InGaSi5O2N7 (space group P1); ML-HSE06 hybrid DFT; predicted band gap 2.0 eV